Properties predicted by machine learning for possibly hypothetical materials:

Q: What does ML-DFT (r2SCAN) give for a-Si0.9Y0.1O1.467N0.322 (remark: a learned potential made the glass)?
A: The predicted E_g (with band tails) is 3.81 eV.